Estimated by a model fitted to DFT

Calculations on an Ir3Si(101) [I4/mcm]/Co2B(101) [I4/mcm] stack with ML-predicted r²SCAN+rVV10 yield a work of separation of 4.57 J/m2.
With ML-predicted r²SCAN+rVV10, we obtain for Fd-3m YPt2(110) on Im-3m Mo(110) a work of separation of 4.05 J/m2.
Calculations on a TiTc(111) [Pm-3m]/ZnTiO3(0001) [R-3] stack with ML-predicted r²SCAN+rVV10 (remark: this method failed a lab check: work of separation) yield a work of separation of 2.56 J/m2.
Calculations on a TaAs(001) [I4_1md]/Rb2TeCl6(100) [Fm-3m] stack with ML-predicted r²SCAN+rVV10 (remark: this method failed a lab check: work of separation) yield a work of separation of 0.5 J/m2.